a Sr(111)/LaScO₃(001) stack was studied in ML-r2SCAN+rVV10 with HSE06 band edges, where its electron barrier equals 1.34 eV. In(101) on YF3(010) (β-YF3 structure) was studied in ML-r2SCAN+rVV10 with HSE06 band edges, where its electron barrier equals 3.39 eV. Ti(0001) on CaTiO3(001) (orthorhombic perovskite structure) was studied in ML-r2SCAN+rVV10 with HSE06 band edges, where its electron barrier equals -0.03 eV. Pd(111) on WO3(010) (monoclinic tungsten trioxide structure) was studied in ML-r2SCAN+rVV10 with HSE06 band edges, where its electron barrier equals 0.12 eV. an Os(0001)/LaOBr(001) stack was studied in ML-r2SCAN+rVV10 with HSE06 band edges, where its electron barrier equals 1.73 eV. Within ML-r2SCAN+rVV10 with HSE06 band edges, a Tl(0001)/TiO2-terminated SrTiO₃(001) stack is found to have an electron barrier of 0.17 eV. Within ML-r2SCAN+rVV10 with HSE06 band edges, a Pt₃Sn(111)/KBr(110) stack is found to have an electron barrier of 2.93 eV. a TiN(001)/Si₂N₂O(010) stack was studied in ML-r2SCAN+rVV10 with HSE06 band edges, where its electron barrier equals 3.71 eV. Within ML-r2SCAN+rVV10 with HSE06 band edges, Bi(0001) on Sr-ended SrHfO3(010) (orthorhombic perovskite structure) is found to have an electron barrier of 3.57 eV. Within ML-r2SCAN+rVV10 with HSE06 band edges, a Re(0001)/KBr(001) stack is found to have an electron barrier of 2.25 eV. a Hf(0001)/Zr-terminated CaZrO₃(010) stack was studied in ML-r2SCAN+rVV10 with HSE06 band edges, where its electron barrier equals 1.33 eV. Within ML-r2SCAN+rVV10 with HSE06 band edges, a Pb(111)/ZnAl₂O₄(001) stack is found to have an electron barrier of 2.32 eV.